Properties predicted by machine learning for known or invented materials.

Compound, Theory, Remark, Interfacial work of separation [J/m²]
Ag(111) on top of fluorite-type CoSi2(110), ML-r²SCAN+rVV10, this method failed a lab check, 2.38